A fitted model's guesses for real and hypothetical materials

With ML-r²SCAN, we obtain for LuIr3Ga2 (P6/mmm) a shear elastic modulus of 96 GPa.
With ML-r²SCAN, we obtain for Li9La3Rh4 (No. 186) an estimated band gap of 0.00 eV.
With ML-r2SCAN with HSE06's shift, we obtain for amorphous SiYBOxNy (Si:Y:B = 65:21:14, O:N = 36:64) (remark: a learned potential made the glass; this method failed a lab check) an estimated Tauc optical gap of 4.44 eV.
With ML-r2SCAN+rVV10, we obtain for SnO monolayer in contact with Pt (111) an ideal work of separation (unrelaxed) of 2.43 J m-2.
Calculations on Ca2EuO3(10-13) surface (No. 164) with ML-r²SCAN yield an electron work function of 2.57 eV.
With ML-r²SCAN, we obtain for Nd2PdPb(112) surface (No. 139) an electron work function of 3.34 eV.
With ML-r2SCAN+U+rVV10, we obtain for N4H6Co2O6 (No. 111) (remark: without LO-TO splitting) a highest-frequency Γ mode without LO–TO splitting of 3543 cm^-1.
With ML-r2SCAN+rVV10 with HSE06 band edges, we obtain for a tetragonal Pt2Si (100) contact to tetragonal PrSF (001) (remark: this method failed a lab check; 4f levels left out) an electron Schottky barrier of -0.09 eV.